{"compound": "Sr2AlGe2", "space_group": "P4/mbm", "method": "ML-r²SCAN", "hydrostatic bulk modulus [GPa]": 48}
{"compound": "orthorhombic NaSbC4O8", "space_group": "Cmcm, no. 63", "method": "ML-r²SCAN", "hydrostatic bulk modulus [GPa]": 20}
{"compound": "triclinic Y4Lu4SnO13", "space_group": "P1, no. 1", "method": "ML-r²SCAN", "hydrostatic bulk modulus [GPa]": 138}
{"compound": "orthorhombic Yb2GeS4", "space_group": "Cmcm, no. 63", "method": "ML-r2SCAN+rVV10", "hydrostatic bulk modulus [GPa]": 55}
{"compound": "BiNiSe", "space_group": "P213", "method": "ML-r²SCAN", "hydrostatic bulk modulus [GPa]": 90}
{"compound": "monoclinic Sr3Ca2Zr2N6", "space_group": "C2/c, no. 15", "method": "ML-r²SCAN", "hydrostatic bulk modulus [GPa]": 84}
{"compound": "TiZnGe2", "space_group": "P4/nmm", "method": "ML-r²SCAN", "hydrostatic bulk modulus [GPa]": 111}
{"compound": "cubic Lu4Zn4Ga2Ag5Hg2", "space_group": "Fm-3m, no. 225", "method": "ML-r²SCAN", "hydrostatic bulk modulus [GPa]": 87}
{"compound": "orthorhombic LaIrC2", "space_group": "Amm2, no. 38", "method": "ML-r²SCAN", "hydrostatic bulk modulus [GPa]": 155}
{"compound": "tetragonal Ga2Co2Au", "space_group": "P4/mbm, no. 127", "method": "ML-r²SCAN", "hydrostatic bulk modulus [GPa]": 148}
{"compound": "SrCu2InGa", "space_group": "I4mm", "method": "ML-r²SCAN", "hydrostatic bulk modulus [GPa]": 60}
{"compound": "orthorhombic Ta2Rh5Ga", "space_group": "Fmm2, no. 42", "method": "ML-r²SCAN", "hydrostatic bulk modulus [GPa]": 252}
{"compound": "tetragonal LaYO2Po", "space_group": "I4mm, no. 107", "method": "ML-r²SCAN", "hydrostatic bulk modulus [GPa]": 71}
{"compound": "RhRuO4", "space_group": "C2/m", "method": "ML-r2SCAN+U", "hydrostatic bulk modulus [GPa]": 193}
{"compound": "monoclinic KThIr3Si3", "space_group": "Cm, no. 8", "method": "ML-r²SCAN", "hydrostatic bulk modulus [GPa]": 62}
{"compound": "tetragonal CuZr3Ru2", "space_group": "P4/mmm, no. 123", "method": "ML-r²SCAN", "hydrostatic bulk modulus [GPa]": 164}
{"compound": "orthorhombic YIn2Si4Mo3", "space_group": "Cmmm, no. 65", "method": "ML-r²SCAN", "hydrostatic bulk modulus [GPa]": 135}
{"compound": "monoclinic SrHfSi2O7", "space_group": "P21/c, no. 14", "method": "ML-r²SCAN", "hydrostatic bulk modulus [GPa]": 107}
{"compound": "rhombohedral V2AgN", "space_group": "R3m, no. 160", "method": "ML-r²SCAN", "hydrostatic bulk modulus [GPa]": 168}
{"compound": "monoclinic Ca4AsSe2O4", "space_group": "Pm, no. 6", "method": "ML-r²SCAN", "hydrostatic bulk modulus [GPa]": 53}
{"compound": "monoclinic Na2ZnSi2O6", "space_group": "C2/c, no. 15", "method": "ML-r²SCAN", "hydrostatic bulk modulus [GPa]": 63}
{"compound": "tetragonal CsSnSe4", "space_group": "P4/nbm, no. 125", "method": "ML-r2SCAN+rVV10", "hydrostatic bulk modulus [GPa]": 18}
{"compound": "triclinic Cr4Ga11", "space_group": "P-1, no. 2", "method": "ML-r²SCAN", "hydrostatic bulk modulus [GPa]": 78}
{"compound": "YNbPd2Sn2", "space_group": "Pmn21", "method": "ML-r²SCAN", "hydrostatic bulk modulus [GPa]": 116}
{"compound": "Ca2PtCd", "space_group": "P21/m", "method": "ML-r²SCAN", "hydrostatic bulk modulus [GPa]": 45}
{"compound": "monoclinic La4Mg3Ni2", "space_group": "P2/m, no. 10", "method": "ML-r²SCAN", "hydrostatic bulk modulus [GPa]": 37}
{"compound": "orthorhombic Ta2NbMo12W15", "space_group": "Imm2, no. 44", "method": "ML-r²SCAN", "hydrostatic bulk modulus [GPa]": 291}
{"compound": "orthorhombic HfTe", "space_group": "Pnma, no. 62", "method": "ML-r²SCAN", "hydrostatic bulk modulus [GPa]": 93}
{"compound": "tetragonal LaGeTi6", "space_group": "P4/mmm, no. 123", "method": "ML-r²SCAN", "hydrostatic bulk modulus [GPa]": 90}
{"compound": "orthorhombic BaLa2In2Se7", "space_group": "Pbam, no. 55", "method": "ML-r²SCAN", "hydrostatic bulk modulus [GPa]": 50}
{"compound": "monoclinic PbHfO4", "space_group": "P21/c, no. 14", "method": "ML-r2SCAN+U", "hydrostatic bulk modulus [GPa]": 169}
{"compound": "La2Tb2MnGa5Pt6", "space_group": "P-1", "method": "ML-r²SCAN", "hydrostatic bulk modulus [GPa]": 118}